Q: What does ML-r²SCAN+U give for MnS2O5 (space group P21/m)?
A: The hole mass is 6.3 m_e.

Task: estimate the ML-HSE06 result for the (01-14) facet of In2VAl3O6 (space group P3m1) (from the bulk band edges).
Answer: ionization potential 4.46 eV

Task: estimate the ML-r2SCAN result for the (1 0 2) facet of ordered CdS0.25Se0.75 (space group I-42m).
Answer: surface energy 0.39 J/m²

Task: estimate the ML-r2SCAN result for an amorphous SiO2/HfO2 stack with an oxide layer whose cations are 50% barium and 50% sodium (remark: a learned potential made the glass; this method failed a lab check; the HfO2 is largely crystalline).
Answer: threshold shift -1.499 V